Machine-learning estimates, not calculations

compound & functional & remark & result \\
\hline
I41md NbP(001) on Fd-3m MgCu2(110) & estimated r2SCAN+rVV10 & - & work of separation (WoS) 3.88 J/m2 \\
Pm$\bar{3}$m TiTc(111) deposited on Pm$\bar{3}$m NiAl(110) & estimated r2SCAN+rVV10 & - & work of separation (WoS) 3.63 J/m2 \\
Cd(0001) bonded to TiO$_{2}$(001) (brookite type) & estimated r2SCAN+rVV10 & this method failed a lab check: a work of adhesion's change between two substrates & interfacial cleavage energy 0.51 J/m2 \\
Fm$\bar{3}$m Ir(110) deposited on Fm$\bar{3}$m La(100) & estimated r2SCAN+rVV10 & - & work of separation (WoS) 4.54 J/m2 \\
I4$_{1}$/amd TiO$_{2}$(101) deposited on I4$_{1}$/amd HfSiO$_{4}$(101) & estimated r2SCAN+rVV10 & - & work of separation (WoS) 1.47 J/m2 \\
Immm V$_{3}$B$_{4}$(001) deposited on Pm$\bar{3}$m NbO(100) & estimated r2SCAN+rVV10 & - & work of separation (WoS) 6.77 J/m2 \\
R-3m TlSbTe2(10-14) on Pa-3 MgSe2(100) & estimated r2SCAN+rVV10 & - & work of separation (WoS) 0.65 J/m2 \\
I41/amd ThCl4(100) on I4/mmm Th2N2Te(102) & estimated r2SCAN+rVV10 & - & work of separation (WoS) 0.3 J/m2 \\